Read every value below as a machine-learned estimate of what the stated method would give, not as a calculation or measurement. Some random noise has been added.

In the ML-estimated r2SCAN description of an interface between Nb and SiGe(001) containing a single Fe interstitial (remark: an idealized interface), the segregation energy per dopant atom is about -2.83 eV.
At the ML-estimated HSE06 level, the association energy (energy released on pairing, with all species neutral) for a single Ru interstitial next to the Ni_Hf substitutional defect in HfO2 (Pca21) is about 6.3 eV.
For Al-ended γ-LiAlO2-type LiAlO2(101) covered first with a sheet density of 1.4e15 F atoms per cm² and then with In(101) (remark: not checked against measurements), the ML-estimated r2SCAN work of separation (relaxed separated slabs minus the joined interface, per unit area, with the impurity on its preferred side) is 1.6 J/m².
With the ML-estimated HSE06 functional, the defect binding energy (pair and separate parts all uncharged, positive means bound) for the first-neighbour pair formed by O at an interstitial site and an extra Ta atom between lattice sites in silicon works out to 0.24 eV.
ML-estimated HSE06 defect-pair binding energy for an empty La lattice site immediately neighbouring the Al-on-La substitution in hexagonal La2O3 (remark: all defects neutral): -0.3 eV.
Checked the ML-estimated r2SCAN interfacial work of separation for Cr(110) in contact with MnP-type NiGe(011) across an interface containing a sheet density of 1.1e15 F atoms per cm² (remark: not checked against measurements) and got 0.3 J/m2.
At the ML-estimated r2SCAN level, the interface segregation energy for Zn at a site normally held by Ge at the Ge(001) face beneath a layer of Ta (bcc) (remark: an idealized interface) is -1.0 eV.
The ML-estimated HSE06 data give the binding energy (neutral pair relative to its separate neutral parts, positive if bound) for substitutional Mg on the Si site immediately neighbouring Co occupying one Si site in Si (Fd-3m) as about 1.4 eV.
With the ML-estimated HSE06 functional, the stepwise interstitial binding energy for a single TeV defect in silicon with the Sc_i defect attached (remark: all defects neutral) works out to 3.3 eV.
For Cr(110)/matlockite-type LaOBr(001) with an amount of B equivalent to 3/4 ML between film and substrate (remark: this method failed a lab check: a work of adhesion's change between two substrates), the work of separation (relaxed separated slabs minus the joined interface, per unit area, with the impurity on its preferred side) expected from ML-estimated r2SCAN+rVV10 is 0.4 J/m2.
